Estimates, from a fitted model

For each compound: ML-estimated Debye temperature [K]; ML-estimated polycrystalline bulk modulus [GPa]; ML-estimated fusion temperature [K]
As3CaRu4: 333 155 1690
TiFe4Si3: 680 217 1779
Ta2CBr2O9: 253 38.1 1031
BaIrCd2: 155 55 1152
Se2Cr3N3: 423 106 1393
Zr0.09Ta0.91: 251 183 2947
BaYIrO4: 347 138 1930
Ce2Sb5Pt3: 211 100 1534
BaBiTe: 148 33.8 1321
C1.2N0.8NiTm: 425 170 1809
Ca3Ge1.94Si0.06P4: 373 58 1456
Sr4Ir3O10: 340 159 1796
PrPRu: 284 124 1969
La3Bi4Ag3: 206 65 1498
Ba2Tl13Ir4: 139 52 980
NaMg4Sb3: 227 30.8 1130
NiOsAs: 304 222 1555
Ti2Fe2O7: 608 197 1791
Sr2Ru0.67Ir0.33O4: 391 148 1846
CoBi3Ir: 158 73 982
EuCrNiAs2: 228 54 1384
Ti2ZrNiPd3As4: 305 140 1409
ordered MnCu2Si0.5Ge1.5S6: 301 64 1119
HfMoCo: 298 190 1831
Ga1.65Ag0.13Se2.87: 228 40.4 1220
ScW2: 318 196 2689
K3FeF6: 327 38.4 1063
ClMo2ScSi2: 450 126 1796
PdSeO: 232 56 1029
monoclinic Ba2GeTe5 (space group P21/c): 156 25.2 1210
Co0.94Ga3Fe0.06: 377 105 1030
Ir0.58Rh0.36Te0.1Se1.9: 235 108 1393